ML estimates for possibly hypothetical materials (not calculations).

When bromine(V) fluoride (120) (I4) is calculated with ML-DFT-r2SCAN, the surface energy is 0.06 J/m^2.

We ran ML-r2SCAN+rVV10 on Pd3Pt3Zn (Cmcm) and found that its G is 62 GPa.

When indium(II) bromide (Pnna) is calculated with ML-r2SCAN+rVV10, the electron effective mass is 0.80 m_0.

We ran ML-r2SCAN+U on CuCoO3 (01-12) (R-3) (from the bulk band edges) and found that its E_vac − E_VBM is 6.37 eV.

We ran ML-DFT-r2SCAN on Pd5Zn3 (130) (Cmmm) and found that its energy of sulfur adsorption with the regularized-restored SCAN (r²SCAN) functional is -1.39 eV.

We ran ML-r2SCAN+rVV10 on R-3m MgB9N(0001) on Pnma SnSe(100) (remark: this method failed a lab check) and found that its interfacial work of separation is 1.07 J/m^2.

When the junction between InAsP (P content 25%) and In0.1875Al0.8125P0.0625Sb0.9375, (001) orientation, at the in-plane lattice constant of CdSe is calculated with ML-HSE06 with spin–orbit coupling (remark: this method failed a lab check), the valence band offset (first layer relative to the second layer) is -0.40 eV.

We ran ML-r2SCAN+rVV10 on 2L-CdIn2Se4 (SG 186) (remark: this method failed a lab check) and found that its work of adhesion is 0.307 J/m^2.

We ran ML-DFT-HSE06 on Mn on Hf's site in SrHfN2 (R-3m) (remark: further charges may be stable) and found that its (-1/0) level relative to the valence band maximum is 0.70 eV.

We ran ML-r2SCAN+D3 on amorphous As37Se50Te13 (remark: a learned potential made the glass) and found that its E_form is 0.01 eV atom⁻¹.

When Li3P(0001) (P63/mmc) deposited on HfS2(0001) (P-3m1) is calculated with ML-r2SCAN+rVV10 with HSE06 band edges, the valence band offset (film relative to the substrate) is 1.30 eV.

When the WSi2N4 monolayer/Mo(110) interface is calculated with ML-r2SCAN+rVV10 with HSE06 band edges (remark: this method failed a lab check), the n-type SBH is 0.34 eV.

We ran ML-r2SCAN+rVV10 on C14H10MnN6Ni (C2/m) and found that its electron effective mass is 5.3 m_0.

We ran ML-DFT-r2SCAN on the (302) surface of CaCu2S2 (Pnma) and found that its E_vac − E_VBM is 4.09 eV.

We ran ML-DFT-r2SCAN on the (110) surface of GeTe2 (Fdd2) and found that its surface energy is 0.19 J/m^2.

When Ca2CdAs2 (010) (Ibam) (from the bulk band edges) is calculated with ML-r2SCAN+rVV10, the E_vac − E_VBM is 3.64 eV.

When Rh2InBSe4 (I-4) is calculated with ML-r2SCAN+rVV10, the G is 29.1 GPa.

When an O interstitial defect (O_{i}) in fluorite calcium difluoride is calculated with an ML model of the study of a defect (r2SCAN, against HSE06's band edges) (remark: further charges may be stable), the ΔE_f of the defect at midgap under optimal growth conditions for its formation is 3.11 eV.

We ran an ML model of a dielectric-dependent hybrid with spin–orbit coupling on the junction between KTa0.5Nb0.5O3 and BaTiO3, (001) orientation, at the in-plane lattice constant of SrTiO3 (remark: this method failed a lab check) and found that its conduction band offset (second layer relative to the first layer) is 0.29 eV.

When B and Zn on each other's sites in RbZn2(BO3)F2 (R-3c) (charge: 0) is calculated with ML-DFT-r2SCAN, the site-exchange energy for two neighboring atoms is 2.35 eV.

We ran ML-r2SCAN+rVV10 on amorphous Te0.54Bi0.35Al0.11O1.77 (remark: a learned potential made the glass) and found that its E_form is -1.40 eV atom⁻¹.

When the α-In2Se3 monolayer (octahedral In down)/Re(0001) interface is calculated with ML-r2SCAN+rVV10, the unrelaxed work of separation W_sep is 2.92 J/m^2.

When Na(110) on top of NaTaO3(001) is calculated with ML-r2SCAN+rVV10 with HSE06 band edges, the n-type SBH is -0.21 eV.

We ran ML-r2SCAN+U on Pb2SiO(TeO3)3 (P21/c) and found that its predicted E_g is 3.31 eV.